Estimated by a model fitted to DFT

## TiSi₂(001) (Fddd) with an orthorhombic Y₄C₅(010) overlayer
ML-r2SCAN+rVV10 results
work of separation: 2.54 J/m²

## fcc Al(111) with a hexagonal Pt₂B(0001) overlayer
ML-r2SCAN+rVV10 results
work of separation: 3.64 J/m²

## tetragonal Sn(101) with a cubic VH₂(111) overlayer
ML-r2SCAN+rVV10 results
work of separation: 1.04 J/m²

## InSe(0001) (P6₃/mmc) with a cubic LiCl(100) overlayer
ML-r2SCAN+rVV10 results
work of separation: 0.23 J/m²

## fcc Rh(111) with a tetragonal MoO₂(001) overlayer
ML-r2SCAN+rVV10 results
work of separation: 2.42 J/m²

## hexagonal Ta₂GaC(0001) with a cubic V₃Si(111) overlayer
ML-r2SCAN+rVV10 results
work of separation: 4.51 J/m²

## Ni(001)/BaO(001)
ML-r2SCAN+rVV10 results
remark: this method failed a lab check: a work of adhesion's change between two substrates
work of separation: 1.13 J/m²

## P63/mmc Lu(10-10) on P2/c YTaO4(001)
ML-r2SCAN+rVV10 results
remark: this method failed a lab check: work of separation
work of separation: 1.99 J/m²

## W(110)/K-terminated KMgF₃(001)
ML-r2SCAN+rVV10 results
remark: this method failed a lab check: a work of adhesion's change between two substrates
work of separation: 0.31 J/m²

## monoclinic In₂Ge₂O₇(010) with a CrB-type NiB(010) overlayer
ML-r2SCAN+rVV10 results
remark: this method failed a lab check: work of separation
work of separation: 1.18 J/m²

## Pm-3n V3Sn(100) on Cmcm BaPd(010)
ML-r2SCAN+rVV10 results
work of separation: 1.5 J/m²

## Pnma ZrPtGe(100) on I4/m Ti5Se4(110)
ML-r2SCAN+rVV10 results
work of separation: 2.01 J/m²

## zircon-type CaCrO₄(100) with a rhombohedral RbHoSe₂(0001) overlayer
ML-r2SCAN+rVV10 results
work of separation: 0.33 J/m²

## β′-TaRu(110) with an orthorhombic NbB(111) overlayer
ML-r2SCAN+rVV10 results
work of separation: 5.19 J/m²

## aragonite-type LaBO₃(101) with an orthorhombic Ca₃VN₃(100) overlayer
ML-r2SCAN+rVV10 results
work of separation: 1.14 J/m²

## cubic ThN(100) with a tetragonal TiGa₃(101) overlayer
ML-r2SCAN+rVV10 results
work of separation: 1.85 J/m²